Estimated by a model fitted to DFT

Within surrogate HSE, a defect pair of calcium on the zirconium site and magnesium on the hafnium site in ordered Hf0.5Zr0.5O2 [Pc] (alloy in an ordered configuration) (remark: shallow levels aren't counted) is found to have a (4-/2-) level relative to the valence band maximum of 1.82 eV.
Cl on O's site next to interstitial Be in cubic Y2O3 [Ia-3] was studied in ML-estimated HSE (remark: shallow levels aren't counted), where its (-/0) level relative to the valence band maximum equals 5.27 eV.
A defect pair of cadmium on the germanium site and the nitrogen interstitial in alpha-quartz germanium dioxide was studied in surrogate HSE (remark: shallow levels aren't counted), where its (0/+) level relative to the valence band maximum equals 1.56 eV.
Within surrogate HSE, a defect pair of lanthanum on the hafnium site and phosphorus on the hafnium site in baddeleyite-type hafnium oxide (remark: shallow levels aren't counted) is found to have a (0/+) level relative to the valence band maximum of 0.83 eV.
A defect pair of scandium on the gallium site and the chromium interstitial in gallium nitride was studied in estimated HSE (remark: shallow levels aren't counted), where its (0/+) level relative to the valence band maximum equals 2.76 eV.
Within ML-HSE, a defect pair of silver on the silicon site and carbon on the silicon site in low quartz (silica) (remark: shallow levels aren't counted) is found to have a (3-/2-) level relative to the valence band maximum of 4.47 eV.
A defect pair of copper on the gallium site and silicon on the gallium site in monoclinic gallium oxide was studied in estimated HSE (remark: shallow levels aren't counted), where its (0/+) level relative to the valence band maximum equals 1.39 eV.
A defect pair of magnesium on the aluminum site and the copper interstitial in θ-alumina was studied in ML-HSE (remark: shallow levels aren't counted), where its (0/+) level relative to the valence band maximum equals 2.75 eV.